formula, symmetry, method, minimum plasma frequency [eV]
Sr4Ho2Mg12Tl3, P-421m, ML-r2SCAN+rVV10, 1.9
GaLi₅P, P4/mmm, ML-DFT-r2SCAN, 2.6
Ga₃Hf₂Ge₄, P2₁/c, ML-DFT-r2SCAN, 2.7
V₆W₅Nb, Immm, ML-DFT-r2SCAN, 6.3
Sn₂Ti₄BN, P3̄m1, ML-DFT-r2SCAN, 2.3
SnAg₂NiZn₃La₃, P3m1, ML-DFT-r2SCAN, 2.1
Mo₆Y₂CN₆, P6₃/mmc, ML-DFT-r2SCAN, 2.1
Sc₂IrLa₆, Amm2, ML-DFT-r2SCAN, 1.7
Al₂ZnNiSr, P4/nmm, ML-DFT-r2SCAN, 3.6
Y4RhInHf4, C2/m, ML-DFT-r2SCAN, 1.6
Ga₄Au₇Sr₃, Imm2, ML-DFT-r2SCAN, 3.2
AlCdB₄, Immm, ML-DFT-r2SCAN, 5.2
Zr3RhAu2Zn3, P-62m, ML-DFT-r2SCAN, 2.3
Y6Cu5IrPd16Au4, P4/mmm, ML-DFT-r2SCAN, 2.5
Ba2Cu4ZnP3, P-4m2, ML-DFT-r2SCAN, 2.1
Mg₁₃Lu₃B₂, P6/mmm, ML-DFT-r2SCAN, 3.0
La5NiGa6, P-3m1, ML-DFT-r2SCAN, 2.2
Sr2TaNb4O9, Pnc2, ML-DFT-r2SCAN, 0.6
LaClZn₂Al, Imm2, ML-DFT-r2SCAN, 2.4
SrBeBi2, Pnma, ML-r2SCAN+rVV10, 0.5
ThMo2Si2, I4/mmm, ML-DFT-r2SCAN, 3.1
GaNi₇Sb₂As₂, I4/mmm, ML-DFT-r2SCAN, 2.0
Pa₁₅Li₂Na₃P₂₀, R3m, ML-DFT-r2SCAN, 0.5
ScAu4InAl2, R-3m, ML-DFT-r2SCAN, 5.0